compound	symmetry	functional	remark	result
In2S3(001) with a PrB6(111) overlayer	-	ML-r2SCAN+rVV10 with HSE06 band edges	this method failed a lab check; 4f levels left out	electron barrier -0.10 eV
crystalline Mo3Ta on ZrO2, interfacial oxygen 2 nm⁻²	-	ML-r²SCAN	a learned potential made the glass	unrelaxed work of separation 3.09 J/m²
TiSe2–monolayer MoSi2N4 interface	-	ML-r2SCAN+rVV10	-	unrelaxed work of separation 0.29 J/m²
(112) Ti2CoO surface	P4/mmm, No. 123	ML-r²SCAN	-	adsorption energy of O by r2SCAN -2.81 eV